Surrogate-model predictions

cubic Ir(100) grown on β-PbF2(110) / ML-estimated r2SCAN+rVV10 (remark: this method failed a lab check: work of separation) / ideal work of separation (W_sep): 0.8 J/m^2
Mg(0001) on top of Al2O3(01−12) (corundum type) / ML-estimated r2SCAN+rVV10 (remark: this method failed a lab check: a work of adhesion's change between two substrates) / separation work: 0.9 J/m^2
C2/m MgV2O6(001) on P212121 ZnO2H2(001) / ML-estimated r2SCAN+rVV10 / ideal work of separation (W_sep): 1 J/m^2
trigonal SnS2(0001) grown on cubic CsBr(100) / ML-estimated r2SCAN+rVV10 / ideal work of separation (W_sep): 0.2 J/m^2
Pt(001) on top of tugarinovite-type MoO2(010) / ML-estimated r2SCAN+rVV10 (remark: this method has passed no lab check, and failed one on pairs that react) / separation work: 1.6 J/m^2
hexagonal Zr3Al3C5(0001) grown on cubic MgAg(110) / ML-estimated r2SCAN+rVV10 / ideal work of separation (W_sep): 2.1 J/m^2
cubic Yb(111) grown on cubic RbCl(100) / ML-estimated r2SCAN+rVV10 (remark: this method failed a lab check: work of separation) / ideal work of separation (W_sep): 0.2 J/m^2
fcc Ag(111) grown on CaFe2O4-type SrIn2O4(100) / ML-estimated r2SCAN+rVV10 (remark: this method failed a lab check: work of separation) / ideal work of separation (W_sep): 1.4 J/m^2
fcc Au(100) grown on orthorhombic NiGe(101) / ML-estimated r2SCAN+rVV10 / ideal work of separation (W_sep): 2.5 J/m^2
CsCl-type TbZn(100) grown on hexagonal TaSi2(0001) / ML-estimated r2SCAN+rVV10 / ideal work of separation (W_sep): 3.4 J/m^2
monoclinic Pt3Si(10-1) grown on cubic Laves phase PrPt2(110) / ML-estimated r2SCAN+rVV10 / ideal work of separation (W_sep): 3.8 J/m^2
monoclinic HfSe3(10-1) grown on cubic Xe(110) / ML-estimated r2SCAN+rVV10 / ideal work of separation (W_sep): 0.2 J/m^2
rhombohedral LaCuO2(01-12) grown on hexagonal CaAgAs(10-10) / ML-estimated r2SCAN+rVV10 / ideal work of separation (W_sep): 1.1 J/m^2
P63/mmc Sr(10-10) on I-42d AgInSe2(101) / ML-estimated r2SCAN+rVV10 (remark: this method failed a lab check: work of separation) / ideal work of separation (W_sep): 1.9 J/m^2
Fd-3m LaNi2(111) on R-3m MgAl2Se4(0001) / ML-estimated r2SCAN+rVV10 (remark: this method failed a lab check: work of separation) / ideal work of separation (W_sep): 0.6 J/m^2
cubic SrTl(111) grown on hexagonal Tc(0001) / ML-estimated r2SCAN+rVV10 / ideal work of separation (W_sep): 2.3 J/m^2
tetragonal Ta5Ge3(101) grown on fcc Au(111) / ML-estimated r2SCAN+rVV10 / ideal work of separation (W_sep): 2.9 J/m^2
AlB2-type ThNi2(10-10) grown on cubic LuNiSb(100) / ML-estimated r2SCAN+rVV10 (remark: this method failed a lab check: work of separation) / ideal work of separation (W_sep): 3.1 J/m^2
hexagonal MgB2(0001) grown on rhombohedral Al2O3(0001) / ML-estimated r2SCAN+rVV10 (remark: this method failed a lab check: work of separation) / ideal work of separation (W_sep): 1 J/m^2
monoclinic LuNbO4(22-1) grown on cubic Si(111) / ML-estimated r2SCAN+rVV10 / ideal work of separation (W_sep): 1.9 J/m^2
bcc Li(100) grown on cementite-type Cr3C(011) / ML-estimated r2SCAN+rVV10 / ideal work of separation (W_sep): 2.5 J/m^2
tetragonal ZrO2(100) grown on orthorhombic AlGaN2(100) [wurtzite (11-20)] / ML-estimated r2SCAN+rVV10 / ideal work of separation (W_sep): 2.1 J/m^2
hexagonal Sr(0001) grown on hexagonal Pt2Si3(0001) / ML-estimated r2SCAN+rVV10 / ideal work of separation (W_sep): 2.2 J/m^2
hexagonal Ho(0001) grown on orthorhombic YSi(001) / ML-estimated r2SCAN+rVV10 / ideal work of separation (W_sep): 2.3 J/m^2
Im-3m Mo(100) on Cmcm TlI(010) / ML-estimated r2SCAN+rVV10 (remark: this method failed a lab check: work of separation) / ideal work of separation (W_sep): 1.4 J/m^2
Cmcm ZrSi2(001) on P-4m2 Si3Ge(112) [diamond structure (110)] / ML-estimated r2SCAN+rVV10 (remark: this method failed a lab check: work of separation) / ideal work of separation (W_sep): 2 J/m^2
hexagonal WSe2(0001) grown on monoclinic PbTi3O7(001) / ML-estimated r2SCAN+rVV10 / ideal work of separation (W_sep): 0.3 J/m^2
monoclinic BiVO4(010) grown on tetragonal CaO2(001) / ML-estimated r2SCAN+rVV10 / ideal work of separation (W_sep): 0.5 J/m^2
tetragonal YB4(100) grown on hexagonal Tm(0001) / ML-estimated r2SCAN+rVV10 / ideal work of separation (W_sep): 3.1 J/m^2
cubic TbHg(100) grown on chalcopyrite MgGeP2(001) / ML-estimated r2SCAN+rVV10 (remark: this method failed a lab check: work of separation) / ideal work of separation (W_sep): 2.9 J/m^2
Pbam Ti9Se2(100) on R-3m RbTmO2(10-14) / ML-estimated r2SCAN+rVV10 (remark: this method failed a lab check: work of separation) / ideal work of separation (W_sep): 2 J/m^2
monoclinic Nb2Se(001) grown on hcp Os(10-11) / ML-estimated r2SCAN+rVV10 / ideal work of separation (W_sep): 2.9 J/m^2